# Properties predicted by machine learning for possibly hypothetical materials (not simulated directly)

AlGaSb₂ (001) covered by LaPd₅ | ML-r2SCAN with HSE06 band edges (remark: this method failed a lab check) | hole barrier height 0.4 eV